Values estimated by a neural network for possibly hypothetical materials (not calculations):

Within ML-r²SCAN+rVV10, non-crystalline SiO$_{2}$-Y$_{2}$O$_{3}$-B$_{2}$O$_{3}$ (25.7 mol% Y$_{2}$O$_{3}$ and 17.1 mol% B$_{2}$O$_{3}$, balance SiO$_{2}$) (remark: a learned potential made the glass) is found to have a mass density of 3.47 g/cm³.

Within ML-r²SCAN+rVV10, non-crystalline La$_{0.64}$Hf$_{0.16}$Al$_{0.12}$Si$_{0.08}$O$_{0.28}$N$_{0.89}$ (remark: a learned potential made the glass) is found to have a mass density of 6.42 g/cm³.

a-Fe$_{53}$B$_{17}$W$_{16}$Co$_{14}$ was studied in ML-DFT-r2SCAN (remark: a learned potential made the glass), where its mass density equals 10.19 g/cm³.

Within ML-r²SCAN+rVV10, non-crystalline Se$_{66}$Sb$_{15}$In$_{11}$Ge$_{8}$ (remark: a learned potential made the glass) is found to have a mass density of 4.96 g/cm³.

non-crystalline Sr$_{45}$S$_{33}$Y$_{22}$ was studied in ML-r²SCAN+rVV10 (remark: a learned potential made the glass), where its mass density equals 3.71 g/cm³.

Within ML-r²SCAN+rVV10, non-crystalline HfO$_{2}$-SiO$_{2}$-La$_{2}$O$_{3}$ (35.4 mol% SiO$_{2}$ and 4.2 mol% La$_{2}$O$_{3}$, balance HfO$_{2}$) (remark: a learned potential made the glass) is found to have a mass density of 6.68 g/cm³.

Within ML-r²SCAN+rVV10, non-crystalline In$_{0.63}$B$_{0.37}$O$_{1.5}$ (remark: a learned potential made the glass) is found to have a mass density of 5.55 g/cm³.

non-crystalline P$_{2}$O$_{5}$-HfO$_{2}$ (44.9 mol% P$_{2}$O$_{5}$, balance HfO$_{2}$) was studied in ML-r²SCAN+rVV10 (remark: a learned potential made the glass), where its mass density equals 4.53 g/cm³.

non-crystalline Zr$_{47}$B$_{39}$P$_{14}$ was studied in ML-DFT-r2SCAN (remark: a learned potential made the glass), where its mass density equals 5.70 g/cm³.

amorphous As31Sn10Se48Te11 was studied in ML-r²SCAN+rVV10 (remark: a learned potential made the glass), where its mass density equals 4.82 g/cm³.

amorphous Ga17Si19As64 was studied in ML-r²SCAN+rVV10 (remark: a learned potential made the glass), where its mass density equals 4.54 g/cm³.

Within ML-r²SCAN+rVV10, non-crystalline P$_{2}$O$_{5}$-TeO$_{2}$-Ga$_{2}$O$_{3}$ (29.1 mol% TeO$_{2}$ and 10.3 mol% Ga$_{2}$O$_{3}$, balance P$_{2}$O$_{5}$) (remark: a learned potential made the glass) is found to have a mass density of 3.39 g/cm³.